Estimated by a model fitted to DFT

## theta-Al2O3 (C2/m), I on O's site next to Sn on Al's site
ML-predicted HSE06 results
binding energy (I_O⁺ + Sn_Al⁺ ⇌ (I_O–Sn_Al)²⁺, > 0 is attractive): -0.5 eV

## β-Ga2O3 (C2/m), interstitial Ga next to interstitial O
estimated HSE06 results
binding energy (Gaᵢ³⁺ + Oᵢ⁰ ⇌ (Gaᵢ–Oᵢ)³⁺, > 0 is attractive): 0.46 eV

## Al1 N1, Mn interstitial paired with a Ni interstitial
ML-estimated HSE06 results
binding energy (Mnᵢ²⁺ + Niᵢ⁺ ⇌ (Mnᵢ–Niᵢ)³⁺, > 0 is attractive): -0.62 eV

## diamond-cubic Ge (Fd-3m), interstitial Li next to interstitial vanadium (V, which isn't a vacancy)
surrogate HSE06 results
binding energy (Liᵢ⁺ + vanadiumᵢ⁺ ⇌ (Liᵢ–vanadiumᵢ)²⁺, > 0 is attractive): 0.06 eV